formula	functional	remark	hole injection barrier [eV]
Y3Si5/GaN (000-1) metal-semiconductor junction	ML-r²SCAN with HSE06 band edges	this method failed a lab check	2.86